Machine-learning estimates (not first-principles results):

We ran ML-DFT-r2SCAN on TlLaS2 (space group R-3m, no. 166) and found that its shear modulus G is 22 GPa.

We ran ML-r2SCAN+rVV10 with HSE06 band edges on Nb(110) deposited on In2O3(0001) (corundum type) and found that its E_c − E_F at the interface is -0.7 eV.

We ran ML-DFT-r2SCAN on the 4H-SiC(000-1)–LaSi interface and found that its energy per unit interface area is 1.8 J m-2.

When Ca7Sc4Cu7O20 (space group C2/c, no. 15) is calculated with ML-DFT-r2SCAN, the effective mass (holes) is 3 m_e.